Machine-learning estimates, not calculations

crystal  theory  remark  reversible work per unit area to separate the interface into two free surfaces [J m⁻²]
Al3Sc (111) on top of TaN-terminated Ta2N (−12−11)  ML-estimated r2SCAN+rVV10  this method has passed no lab check, and failed one on pairs that react  3.09